Estimates, from a fitted model

For each compound: ML-estimated c-axis length [Å]; ML-estimated Young's modulus [GPa]; ML-estimated volume per atom [Å³]; ML-estimated bulk modulus [GPa]; ML-estimated thermal conductivity k [W/mK]
V2IS (space group P43212): 9.77 74 20 54 2.7
WGeS (space group P4/nmm): 6.77 215 16.5 155 9
HoCuO2 (space group P4/nmm): 13.25 106 15.1 128 5.7
Ni₂₆Sn₉P₁₂ (space group No. 187): 6.11 165 13.5 153 17
Ca2BaGe2O7 (space group P-421m): 7.24 93 15.2 82 2.0
Re₃Se₇I₇ (space group No. 159): 9.96 27.5 31 17.5 1.1
HoSbS₀.₄O₃.₆ (space group No. 141): 7.82 89 15.1 92 2.0
LaSi₃Al (space group No. 194): 13.31 105 20 81 24
Ti4.944Si2.736Rh0.24Al0.08 (space group P63/mcm): 5.09 233 15.5 140 9
NbS₀.₉₅B₀.₀₅O₅ (space group No. 85): 5.22 96 12.8 39.1 5.3
HfScGe (space group I4/mmm): 8.82 148 20 100 14
Sn₀.₇₄V₀.₂₁Te₀.₄S₁.₆ (space group No. 136): 9.66 39.0 25 29.1 1.0
NaZn₄Sb₃O₁₂ (space group No. 122): 11.60 160 11.6 151 3.6
Gd₀.₈₆Er₀.₁₄VO₄ (space group No. 141): 6.24 126 13.7 125 7.4
Na₀.₆K₀.₄Al₁.₇As₂ (space group No. 139): 15.19 55 24 38.1 2.3
LaMn0.55Zn10.45 (space group I41/amd): 8.61 130 16.3 87 18
Sr2La2CoTe2O12 (space group R-3m): 23.49 144 13.2 127 2.0
ScIn2F9 (space group P-3m1): 9.40 69 15.4 39.6 3.6
Na₃EuAs₂ (space group No. 164): 9.06 48.7 26 30.2 2.0
Co₇Nb₆ (space group No. 166): 14.90 251 13.8 226 9
TiV₂C₂Br (space group No. 194): 14.01 181 12.6 123 16
In2As3H3O9 (space group P63/m): 7.82 45.0 13.3 34.6 2.6
BiNiSbS6 (space group P42nm): 10.96 59 21 44.7 1.7
AgCdP2Y (space group P-3m1): 7.14 98 21 70 2.0
Rb(CoO)₂ (space group No. 139): 13.53 67 16.2 52 4.1
Ti₀.₄Cr₀.₆B₂ (space group No. 191): 3.408 536 8.0 241 54
Sr2CuTe0.08W0.92O6 (space group I4/m): 8.17 149 12.4 140 2.6
Na2SiWO6 (space group I41/acd): 12.76 115 12.1 78 2.3
K₃NbF₈ (space group No. 139): 7.85 35.8 15.9 26.6 1.3
CsNaLaNbO5 (space group P4/nmm): 9.93 85 16.9 65 1.2
LaLuPd7 (space group P63/mmc): 10.13 154 17.3 139 42
HfTi₂Se₆ (space group No. 162): 6.91 56 23 38.6 2.7